Properties predicted by machine learning.

| Formula | Space group | Case | Functional | Remark | Result |
|---|---|---|---|---|---|
| TiGe | Pnma, #62 | V_Ge migration, path: the easiest | ML-r²SCAN on a learned potential's paths | - | migration barrier 0.61 eV |
| amorphous SiO2/HfO2 stack with an oxide layer whose cations are 75% vanadium and 25% aluminum | - | - | ML-DFT-r2SCAN | a learned potential made the glass; this method failed a lab check; the HfO2 is largely crystalline | threshold shift -0.069 V |